Approximate values from a learned model for possibly hypothetical materials (not first-principles results):

Formula	Space group	Theory	Drude plasma energy ħΩ_p [eV]
MgZr$_{5}$Mo$_{6}$	#71	ML-r2SCAN	4.31